Estimates, from a fitted model

Each compound, then its ML-estimated hardness [GPa]
CuSnAl is 5.0
ZnSn4 is 1.4
tetragonal Cr₅P₁.₇₄B₁.₂₆ (#140) is 13
YMn1.9Co0.1Si2 is 5.8
BaAl2GeSe6 is 4.1
Mg₄CrFeCoNi is 3.0
Cs₂SiS₄ is 1.2
H₂In₀.₁La₀.₉ is 3.8
GdCo₃B is 8
DyW₂Sn₂ is 4.4
Ti₉Si₂Ge₃C₈ is 4.4
Sr₂LuNbO₆ is 8
Mn₅Ge₂.₂₅Sn₀.₇₅ is 5.3
Mn₆Sn₂Ni₃ is 4.4
Y0.4La0.6 is 0.55
AgAlI5Na is 0.8
Ti₀.₈₈Zr₀.₁₂B₂ is 26
SrPd₂S₄ is 2.8
V₁₁Ga is 5.3
AlTa₄Se₈ is 4.9
Ge₃H₂S₇ is 1.7
Pt₀.₉Rh₀.₁ is 0.9
Ir₀.₉₃Pt₀.₀₃Cu₀.₀₀₇₅Ag₀.₀₀₂₅Te₁.₉₈S₀.₀₄Bi₀.₀₁ is 2.4
SeGe2 is 2.0